Estimated by a model fitted to DFT

Task: estimate the surrogate HSE06 hybrid DFT result for vanadium (V, which isn't a vacancy) on Si's site next to interstitial K in 4H-SiC (P63mc).
Answer: binding energy (positive if they attract) (vanadium_Si(+1) + K_i(+1) → vanadium_Si–K_i(+2)) 0.03 eV

Q: What does estimated HSE06 give for Hf on Si's site next to interstitial Cr in α-quartz SiO2?
A: The defect-pair binding energy for Hf_Si(0) + Cr_i(-1) → Hf_Si–Cr_i(-1) is 0.97 eV.